According to ML-HSE, orthorhombic MgNiPd2O6 (Cmmm) has a high-frequency dielectric constant of 7.69.

According to ML-HSE, La4Sc6S15 (C2/c) has a high-frequency dielectric constant of 6.82.